Tl3BrCl2 (Immm) by ML-r2SCAN+rVV10 => mean electron mass 0.37 m_e
La8As3SeS4 (R-3m) by ML-hybrid DFT (HSE06) => predicted band gap 0.00 eV
Ba0.5Pb0.5TiO3/CaSnO3, coherently strained to (001)-oriented NdGaO3 by an ML model of a dielectric-dependent hybrid with spin–orbit coupling (remark: this method failed a lab check) => electron barrier from the first layer into the second 1.04 eV
NdSiRuPt4O7 (P4/nmm) by ML-DFT (PBEsol) => shear modulus 70 GPa
(112)-oriented Hg3CoSe4 surface (P-4m2) by ML-RPBE => adsorption energy of OH by RPBE 0.98 eV
Si0.25Ge0.65625Sn0.09375/SiSn (12.5% Sn), coherently strained to (001)-oriented Si0.78125Ge0.21875 by ML-HSE06 with spin–orbit coupling (remark: this method failed a lab check) => electron barrier from the first layer into the second -0.25 eV
Cd2ZnSe3 (Cc), (010) surface by ML-r2SCAN+rVV10 => ionization energy 5.99 eV
monolayer SnS2 on Pt3Sn(111) by ML-r2SCAN+rVV10 => unrelaxed work of separation 1.25 J/m²
Ba2Zn6Fe6Ni27Ir3 (P-42m) by ML-DFT (r2SCAN) => predicted band gap 0.00 eV
PrBr3 (10-10)/rhombohedral Al2O3 (01-12), fit 2 by ML-r2SCAN+rVV10 with HSE06 band edges (remark: 4f levels left out) => valence offset (film less substrate) 0.62 eV
Ga2Al2As2O9 (Pbam), at 300 K by ML-DFT (r2SCAN) => isotopically pure lattice thermal conductivity 6.8 W/(m K)
amorphous Zn0.44Ga0.34In0.22O1.28 by ML-r2SCAN+rVV10 (remark: a learned potential made the glass) => density 5.76 g/cm³
β-Sc2O3/β-AlIn0.5Ga0.5O3, coherently strained to (010)-oriented β-Ga2O3 by an ML model of a dielectric-dependent hybrid with spin–orbit coupling (remark: this method failed a lab check) => hole barrier from the first layer into the second 0.16 eV
amorphous B0.42Si0.38Al0.2O1.69 by ML-DFT (r2SCAN) (remark: a learned potential made the glass) => static dielectric constant 4.10
RbF (Pm-3m) by ML-DFT (r2SCAN) => mean electron mass 0.47 m_e
(La,Ce)O_x-inserted amorphous SiO2/HfO2 (inserted cations: 75% La, 25% Ce) by ML-DFT (r2SCAN) (remark: a learned potential made the glass; this method failed a lab check; the HfO2 is largely crystalline) => threshold shift -0.578 V
monolayer PbI2 on Rh(111) by ML-r2SCAN+rVV10 => unrelaxed work of separation 0.70 J/m²
amorphous AlWYOxNy (Al:W:Y = 41:32:27, O:N = 50:50) by ML-r2SCAN+rVV10 (remark: a learned potential made the glass) => density 5.71 g/cm³
MgRh on GaN(000-1) by ML-r2SCAN with HSE06 band edges (remark: this method failed a lab check) => electron barrier 1.47 eV
Ta4Ti4B11 (Cmcm) by ML-DFT (r2SCAN) => predicted band gap 0.00 eV
amorphous Al73Si22P5 oxide by ML-DFT (r2SCAN) (remark: a learned potential made the glass) => static dielectric constant 7.00
Fe4Cr5O19 (P-1) by ML-r2SCAN+U+rVV10 => bulk modulus 55 GPa
Li4GeTiO6 (Pmn2_1) by ML-evGW0 => predicted band gap 7.71 eV
Ag2NiSmF7 (Imma) by ML-r2SCAN+U (remark: 4f levels left out) => predicted band gap 2.41 eV